1. monoclinic Sr3La2UAs6 (strontium lanthanum uranium arsenide) (space group C2/m): ML-r²SCAN+rVV10 energy of formation -1.47 eV/atom
2. trigonal Ta3N2 (tantalum nitride) (space group P-31m): ML-DFT-r2SCAN energy of formation -1.09 eV/atom